According to ML-r2SCAN meta-GGA, NaMg₂InF₈ [Cmmm, No. 65] (remark: without LO-TO splitting) has a highest optical phonon frequency at Γ of 554 cm^-1.
At the ML-r2SCANh level, Ag₂HgThZr₄O₁₂ [Immm, No. 71] (remark: without LO-TO splitting) shows a highest optical phonon frequency at Γ of 746 cm^-1.
According to ML-r2SCAN meta-GGA, Ag₉ZnIn₂ [P4/mmm, No. 123] (remark: without LO-TO splitting) has a highest optical phonon frequency at Γ of 170 cm^-1.
According to ML-r2SCAN meta-GGA, Li5TlO4 [P42/nmc] (remark: without LO-TO splitting) has a highest optical phonon frequency at Γ of 657 cm^-1.
At the ML-r2SCAN meta-GGA level, Li₃In(PO₄)₂ [Cmmm, No. 65] (remark: without LO-TO splitting) shows a highest optical phonon frequency at Γ of 1149 cm^-1.
According to ML-r2SCAN+U, Y2Mn2O5 [Pm] (remark: without LO-TO splitting) has a highest optical phonon frequency at Γ of 595 cm^-1.
At the ML-r2SCAN meta-GGA level, Ba7HfZrTlB32 [P4/nmm] (remark: without LO-TO splitting) shows a highest optical phonon frequency at Γ of 1108 cm^-1.
According to ML-r2SCAN meta-GGA, Hf₃Ta₃In₄Co₅ [P4/mmm, No. 123] (remark: without LO-TO splitting) has a highest optical phonon frequency at Γ of 261 cm^-1.
According to ML-r2SCAN+rVV10, K₂PaNp₂S₆ [C2/m, No. 12] (remark: without LO-TO splitting) has a highest optical phonon frequency at Γ of 284 cm^-1.
According to ML-r2SCAN+U, Y₂MnSnO₆ [R3, No. 146] (remark: without LO-TO splitting) has a highest optical phonon frequency at Γ of 616 cm^-1.
According to ML-r2SCAN meta-GGA, Sr₃Al₂Ge₃O₁₂ [P-1, No. 2] (remark: without LO-TO splitting) has a highest optical phonon frequency at Γ of 859 cm^-1.
According to ML-r2SCAN meta-GGA, Cs6UAu6 [P21/m] (remark: without LO-TO splitting) has a highest optical phonon frequency at Γ of 146 cm^-1.
According to ML-r2SCAN meta-GGA, Mg₄Si₃SnS₃O₉ [R-3, No. 148] (remark: without LO-TO splitting) has a highest optical phonon frequency at Γ of 1031 cm^-1.
According to ML-r2SCAN meta-GGA, CaZnAsF [P4/nmm, No. 129] (remark: without LO-TO splitting) has a highest optical phonon frequency at Γ of 320 cm^-1.
At the ML-r2SCAN+rVV10 level, Mg₄Al₂Te₇ [C2, No. 5] (remark: without LO-TO splitting) shows a highest optical phonon frequency at Γ of 341 cm^-1.
According to ML-r2SCAN+rVV10, Ba3SrZn4Bi4Te12 [P213] (remark: without LO-TO splitting) has a highest optical phonon frequency at Γ of 189 cm^-1.
At the ML-r2SCAN meta-GGA level, La₂Hf₂O₇ [C2, No. 5] (remark: without LO-TO splitting) shows a highest optical phonon frequency at Γ of 746 cm^-1.
According to ML-r2SCAN+rVV10, Ca₂AlGeN [P2₁/m, No. 11] (remark: without LO-TO splitting) has a highest optical phonon frequency at Γ of 734 cm^-1.
According to ML-r2SCAN+U, NiCoSn₂O₆ [R-3, No. 148] (remark: without LO-TO splitting) has a highest optical phonon frequency at Γ of 641 cm^-1.
According to ML-r2SCAN+U, Li6Ca2PbO6 [R-3] (remark: without LO-TO splitting) has a highest optical phonon frequency at Γ of 586 cm^-1.
At the ML-r2SCANh level, La₂O₂(SeO₄) [C2/c, No. 15] (remark: without LO-TO splitting) shows a highest optical phonon frequency at Γ of 892 cm^-1.
At the ML-r2SCAN meta-GGA level, CoCd₃ [I4/mmm, No. 139] (remark: without LO-TO splitting) shows a highest optical phonon frequency at Γ of 190 cm^-1.
According to ML-r2SCAN meta-GGA, SrCa₅Ge₂Se₄S₄ [Cm, No. 8] (remark: without LO-TO splitting) has a highest optical phonon frequency at Γ of 291 cm^-1.
According to ML-r2SCAN meta-GGA, CdIn2 [I4122] (remark: without LO-TO splitting) has a highest optical phonon frequency at Γ of 143 cm^-1.